Approximate values from a learned model for known or invented materials

crystal, space group, case, functional, remark, result
"crystalline ZrC electrode on a-Al₂O₃, interfacial oxygen 2 nm⁻²", -, -, ML-r2SCAN, a learned potential made the glass, unrelaxed work of separation 3.18 J/m²
monoclinic FrZnTeS, P2₁/c, "F-on-Te substitution (F_{Te}), defect formation energy minimized over growth conditions", ML-r²SCAN with HSE06 band edges, further charges may be stable, formation energy with Fermi level in mid gap 1.10 eV